Surrogate-model predictions

formula, space group, system, theory, result
diamond-cubic Ge, Fd-3m, Sb_Ge-N_i pair, surrogate HSE06, defect-pair binding energy for Sb_Ge(+1) + N_i(-1) → Sb_Ge–N_i(0) 0.57 eV
alpha-quartz GeO2, P3121, complex of C substituting for Ge and Y replacing a Ge atom, ML-HSE06, binding energy of the +1 complex 1.55 eV
cubic GaP, -, Cl on P's site next to Si on P's site, surrogate HSE06, binding energy (Fermi level at the valence band's top) 0.67 eV
monoclinic ZrO2, P21/c, substitutional C on the O site paired with one K atom in an interstitial position at nearest-neighbour distance, ML-HSE06, complex binding energy for total charge +1 0.39 eV